Estimated by a model fitted to DFT

{"formula": "polar orthorhombic HfO2", "case": "vacancy of O next to interstitial Hf", "xc": "ML-predicted HSE06", "Fermi-level-dependent binding energy at the conduction band's bottom [eV]": 1.31}
{"formula": "SiC", "sg": "P63mc", "case": "W(C) diffusing via V(C) [+2], 4H", "xc": "ML-predicted r2SCAN", "long-range migration barrier [eV]": 5.39}
{"formula": "θ-Al2O3", "case": "one N atom in place of a host O atom in the first coordination shell of Ga substituting for O", "xc": "ML-estimated HSE06", "fixed-charge binding energy for Ga_O(+3) + N_O(-1) → Ga_O–N_O(+2) [eV]": 3.39}
{"formula": "monoclinic ZrO2", "sg": "P21/c", "case": "interstitial Na adjacent to the Se_O substitutional defect", "xc": "estimated HSE06", "binding energy for Se_O(+4) + Na_i(+1) → Se_O–Na_i(+5) [eV]": -0.31}